Estimates, from a fitted model

Datasheet — B1 O2 Zn2
ML-estimated coefficient of thermal conductivity ........ 1.9 W/(m K)

Datasheet — Cr5 S3
ML-estimated formation enthalpy ........ -0.59 eV per atom

Datasheet — Nb3.94Ta0.06O5
ML-estimated band gap energy ........ 0.47 eV

Datasheet — Co1 Ge3
ML-estimated formation enthalpy ........ -0.10 eV per atom